In place of calculations or measurements, all entries below give a machine-learned model's estimate of what the named method would yield. Some random noise has been added.

Here the binding energy (neutral pair relative to its separate neutral parts, positive if bound) for the 1NN complex of the Sr-on-Si substitution with Nb at an interstitial site in zircon, ZrSiO4 is given by estimated HSE06 as about 7.90 eV.
Result for the O vacancy adjacent to the Ca-on-Zr substitution in Hf0.5Zr0.5O2 in hafnia's polar orthorhombic form, with Hf and Zr in alternate (001) planes (remark: all defects neutral), estimated HSE06 level, pair binding energy: about 6.9 eV.
Based on estimated r2SCAN, the relaxed work of adhesion for Ti(0001) deposited over Si at a coverage of 0.42 ML on rutile-type SnO2(110) (remark: not checked against measurements) is estimated at about 3.4 J/m².
Checked the estimated HSE06 total binding energy (neutral cluster relative to all its separate neutral parts, positive if bound) for a monovacancy with one Sb and three Se substituted in its first shell in Ge (Fd-3m) and got 7.6 eV.
